Surrogate-model predictions

ML-predicted r²SCAN+rVV10 run on hexagonal Tc(10-10) on a β′-TaRu(101) substrate finished: work of separation = 4.96 J/m²
ML-predicted r²SCAN+rVV10 run on orthorhombic Ru5Si3(010) on a hexagonal WS2(0001) substrate (remark: this method failed a lab check: work of separation) finished: work of separation = 0.95 J/m²
ML-predicted r²SCAN+rVV10 run on B2 VTc(110) on a fluorite-type NiSi2(110) substrate finished: work of separation = 4.28 J/m²
ML-predicted r²SCAN+rVV10 run on tetragonal SrHCl(001) on a cubic TiPtGe(110) substrate finished: work of separation = 0.72 J/m²
ML-predicted r²SCAN+rVV10 run on TiSi2(010) [Cmcm] on a tetragonal Cu2ZnGeSe4(103) substrate (remark: this method failed a lab check: work of separation) finished: work of separation = 1.71 J/m²
ML-predicted r²SCAN+rVV10 run on hexagonal Ru7B3(0001) on a cubic LaRh2(100) substrate finished: work of separation = 3.69 J/m²
ML-predicted r²SCAN+rVV10 run on cubic InAs(111)A on a wurtzite CuI(0001)B substrate finished: work of separation = 1.01 J/m²
ML-predicted r²SCAN+rVV10 run on Pm-3m TmIn3(110) on I4/mmm VNi3(112) finished: work of separation = 2.96 J/m²
ML-predicted r²SCAN+rVV10 run on hexagonal Hf3Al3C5(0001) on an orthorhombic PbO(100) substrate (remark: this method failed a lab check: work of separation) finished: work of separation = 0.76 J/m²
ML-predicted r²SCAN+rVV10 run on AlB2-type ThNi2(10-11) on a monoclinic Ni5Ge3(110) substrate finished: work of separation = 3.16 J/m²
ML-predicted r²SCAN+rVV10 run on orthorhombic Cu3Sn(001) on a cubic TbHg(100) substrate finished: work of separation = 2.52 J/m²
ML-predicted r²SCAN+rVV10 run on monoclinic SrGa4O7(100) on an orthorhombic BeSiN2(100) substrate finished: work of separation = 2.95 J/m²